# Output of a DFT surrogate for materials that may not exist

compound, symmetry, functional, result
R-3 MgTiO3(01-12) on Pnma LaScO3(001), -, ML-r²SCAN+rVV10 with HSE06 band edges, ΔE_v (MgTiO₃ relative to LaScO₃) -0.5 eV
Ti₆Si₂Ge₄Sb₃, I4̄m2, ML-r2SCAN meta-GGA, Drude plasma energy ħΩ_p 2.9 eV
orthorhombic Sr₃P₄(100)/cubic CsPbCl₃(110) heterojunction, -, ML-r²SCAN+rVV10 with HSE06 band edges, ΔE_v (Sr₃P₄ relative to CsPbCl₃) 0.4 eV
Na₃Sr₃V₃CdO₁₃, P2₁2₁2₁, ML-r²SCAN+rVV10, predicted E_gap 4.1 eV